Estimates from a network trained on simulations (not calculations):

Calculations on Ta3W [P2/m, #10] with ML-r2SCAN (remark: without LO-TO splitting) yield a highest zone-center phonon of 193 cm⁻¹.
With ML-r2SCAN, we obtain for melt-quenched amorphous Si0.73La0.15B0.12O0.71N0.77 (remark: a learned potential made the glass) a static dielectric constant of 9.3.
Calculations on Hf7TiO16 [P1, #1] (absolute temperature 300 K) with ML-r2SCAN yield an isotopically pure lattice thermal conductivity of 4.4 W/(m K).
With ML-HSE06, we obtain for a Ce-on-S antisite in CeEr3S6 [P2_1/m, #11] (remark: further charges may be stable; 4f levels left out) a transition level above valence band (+1/0) of 1.50 eV.
With ML-r2SCAN+rVV10, we obtain for melt-quenched amorphous As47Te28S25 (remark: a learned potential made the glass) a density of 4.49 g/cm³.
Calculations on melt-quenched amorphous SiO2-Nb2O5 (molar ratio 94.7:5.3) with ML-r2SCAN (remark: a learned potential made the glass) yield a static dielectric constant of 4.34.
Calculations on the Sr0.5Pb0.5Hf0.25Ti0.75O3/LaAl0.75Sc0.25O3 heterojunction grown on SrTiO3(001) with an ML model of a dielectric-dependent hybrid + spin-orbit coupling (remark: this method failed a lab check) yield an electron barrier from the first layer into the second of 2.42 eV.
With ML-r2SCAN with HSE06 band edges, we obtain for a RuO2/InAs (110) Schottky junction (remark: this method failed a lab check) an electron barrier of -0.32 eV.
With ML-r2SCAN, we obtain for a Na2LuScCr4O16(001) slab [P2_1, #4] a surface energy of 0.35 J/m².
Calculations on a Pnnm CaCl2 (010)/P2_1/c TaON (100) junction with ML-r2SCAN+rVV10 with HSE06 band edges yield a valence offset (film less substrate) of -0.66 eV.
With ML-r2SCAN, we obtain for Ge3B11 [Cm, #8] a formation energy of 0.05 eV per atom.
Calculations on the In0.5Ga0.5As0.9375Sb0.0625/GaAs0.75Sb0.25 heterojunction grown on AlAs0.25Sb0.75(001) with ML-HSE06 + spin-orbit coupling (remark: this method failed a lab check) yield an electron barrier from the first layer into the second of 0.21 eV.
With ML-r2SCAN, we obtain for Y3Mn11Si9 [Pnma, #62] a formation energy of -0.49 eV per atom.
With ML-r2SCAN+rVV10, we obtain for Ho2BeSe4 [Fd-3m, #227] (remark: 4f levels left out) an estimated band gap of 0.64 eV.
Calculations on TaTi9Ru2Au2 [Pm-3n, #223] with ML-r2SCAN, quasi-harmonic to first order yield a mean linear thermal expansion at 300 K by r2SCAN of 7.2 10⁻⁶/K.
Calculations on Cr (110) on top of Y-ended YB2 (11−21) with ML-r2SCAN+rVV10 (remark: this method failed a lab check) yield a work of separation of 2.77 J/m².
With ML-HSE06, we obtain for C16H13RuV2O [P-1, #2] an estimated band gap of 2.36 eV.
With ML-r2SCAN, we obtain for a GdZrCu4Si4(102) slab [P4/mmm, #123] a work function of 4.15 eV.
With ML-r2SCAN+rVV10, we obtain for Ba2NiRhSb4 [Amm2, #38] a shear modulus of 31.3 GPa.
With ML-r2SCAN with hybrid band edges, we obtain for an a-Dy0.6Si0.4O1.24N0.31/InAlAs2 stack (remark: a learned potential made the glass; this method failed a lab check; 4f levels left out) an electron barrier of 2.01 eV.
With ML-r2SCAN+rVV10 with HSE06 band edges, we obtain for Os (0001) on top of NaF (110) an electron barrier of 3.76 eV.
Calculations on a La2Ir2Te(10-10) slab [P6_3/mmc, #194] with ML-RPBE yield an adsorption energy of O by RPBE of -1.18 eV.
With ML-r2SCAN+rVV10 with HSE06 band edges, we obtain for P212121 KAs(010) on F-43m GaN(110) a valence offset (film less substrate) of 2.14 eV.
Calculations on a F-43m SiGe (110)/P4_2/mnm SnO2 (101) junction with ML-r2SCAN+rVV10 with HSE06 band edges yield a valence offset (film less substrate) of 3.01 eV.